{"formula": "film of Ba(110) on B-type pentoxide-structured Nb2O5(100)", "xc": "ML-r²SCAN+rVV10 with HSE06 band edges", "Schottky barrier height for electrons [eV]": 0.24}
{"formula": "film of Tl(0001) on matlockite-structured LaOCl(001)", "xc": "ML-r²SCAN+rVV10 with HSE06 band edges", "Schottky barrier height for electrons [eV]": 1.19}
{"formula": "film of Ru(0001) on rock salt-structured CaO(110)", "xc": "ML-r²SCAN+rVV10 with HSE06 band edges", "Schottky barrier height for electrons [eV]": 2.23}
{"formula": "film of Hf(0001) on rock salt-structured LiF(001)", "xc": "ML-r²SCAN+rVV10 with HSE06 band edges", "Schottky barrier height for electrons [eV]": 4.86}
{"formula": "film of Ta(110) on K2NiF4-structured Sr2TiO4(001)", "xc": "ML-r²SCAN+rVV10 with HSE06 band edges", "Schottky barrier height for electrons [eV]": -0.34}
{"formula": "film of Zr(0001) on orthorhombic perovskite-structured CaZrO3(001)", "xc": "ML-r²SCAN+rVV10 with HSE06 band edges", "Schottky barrier height for electrons [eV]": 0.88}
{"formula": "film of W(110) on fluorite-structured ThO2(110)", "xc": "ML-r²SCAN+rVV10 with HSE06 band edges", "Schottky barrier height for electrons [eV]": 2.22}
{"formula": "film of Cu3Au(111) on B-type pentoxide-structured Ta2O5(110)", "xc": "ML-r²SCAN+rVV10 with HSE06 band edges", "Schottky barrier height for electrons [eV]": 2.00}
{"formula": "film of Cr(110) on Al-terminated γ-LiAlO2-structured LiAlO2(101)", "xc": "ML-r²SCAN+rVV10 with HSE06 band edges", "Schottky barrier height for electrons [eV]": 2.72}
{"formula": "film of Bi(0001) on In2O3(0001) (corundum type)", "xc": "ML-r²SCAN+rVV10 with HSE06 band edges", "Schottky barrier height for electrons [eV]": -0.01}
{"formula": "Pt(001) on ZrO2-ended BaZrO3(001) (cubic perovskite structure)", "xc": "ML-r²SCAN+rVV10 with HSE06 band edges", "Schottky barrier height for electrons [eV]": 2.36}
{"formula": "Ta(110) on SnO2(100) (rutile structure)", "xc": "ML-r²SCAN+rVV10 with HSE06 band edges", "Schottky barrier height for electrons [eV]": -0.48}
{"formula": "film of W(110) on ZrO2(100) (polar orthorhombic hafnia type)", "xc": "ML-r²SCAN+rVV10 with HSE06 band edges", "Schottky barrier height for electrons [eV]": 1.47}
{"formula": "film of TiAl(101) on B-type pentoxide-structured Ta2O5(110)", "xc": "ML-r²SCAN+rVV10 with HSE06 band edges", "Schottky barrier height for electrons [eV]": 0.75}
{"formula": "Ni(001) on MoO3(100) (molybdite structure)", "xc": "ML-r²SCAN+rVV10 with HSE06 band edges", "Schottky barrier height for electrons [eV]": 0.39}
{"formula": "film of Ru(0001) on TiO2(110) (brookite type)", "xc": "ML-r²SCAN+rVV10 with HSE06 band edges", "Schottky barrier height for electrons [eV]": 0.54}
{"formula": "film of Sn(100) on scheelite-structured CaWO4(112)", "xc": "ML-r²SCAN+rVV10 with HSE06 band edges", "Schottky barrier height for electrons [eV]": 1.27}
{"formula": "film of Rh(001) on B-type pentoxide-structured Ta2O5(111)", "xc": "ML-r²SCAN+rVV10 with HSE06 band edges", "Schottky barrier height for electrons [eV]": 1.47}
{"formula": "Zn(0001) on Zr-ended CaZrO3(010) (orthorhombic perovskite structure)", "xc": "ML-r²SCAN+rVV10 with HSE06 band edges", "Schottky barrier height for electrons [eV]": 2.07}
{"formula": "film of Bi(0001) on thortveitite-structured Sc2Si2O7(111)", "xc": "ML-r²SCAN+rVV10 with HSE06 band edges", "Schottky barrier height for electrons [eV]": 2.41}
{"formula": "film of Sn(100) on scheelite-structured PbWO4(101)", "xc": "ML-r²SCAN+rVV10 with HSE06 band edges", "Schottky barrier height for electrons [eV]": 1.87}
{"formula": "film of Cu(001) on ilmenite-structured ZnTiO3(0001)", "xc": "ML-r²SCAN+rVV10 with HSE06 band edges", "Schottky barrier height for electrons [eV]": 1.83}
{"formula": "film of Al3Sc(111) on Al2O3(01−12) (corundum type)", "xc": "ML-r²SCAN+rVV10 with HSE06 band edges", "Schottky barrier height for electrons [eV]": 3.48}
{"formula": "film of Pd(001) on thortveitite-structured Y2Si2O7(111)", "xc": "ML-r²SCAN+rVV10 with HSE06 band edges", "Schottky barrier height for electrons [eV]": 3.08}